ML-r²SCAN predicts that FeRu3Pt2 (P4/mmm) has an elastic anisotropy (universal index) of 0.42.

ML-r²SCAN predicts that orthorhombic Ba3Zn9Al2 (Immm) has a mass per unit volume of 5.49 g/cm3.

ML-r2SCAN and r2SCAN+rVV10 predicts that V2Se9 (P-1) has a double refraction of 0.717.

ML-r2SCAN+U and HSE06 predicts that triclinic Ni4VO12 (P1) has a maximum longitudinal piezoelectric stress coefficient of 0.76 C/m2.

ML-r²SCAN predicts that orthorhombic Sc3AgSnS6 (Pnma) has a double refraction of 0.123.

ML-r²SCAN gives cubic La2NiZn6 (Fm-3m) a lightness (L*) of 82.6.

ML-r²SCAN gives tetragonal CsSb2F11 (I4/m) (temperature: 300 K) a Λ_median of heat-carrying phonons of 3.50 nm.

ML-r2SCAN + spin-orbit coupling gives Rb2ZnFe(CN)6 (P21) a valence-band spin-splitting constant of 0.0703 eV Å.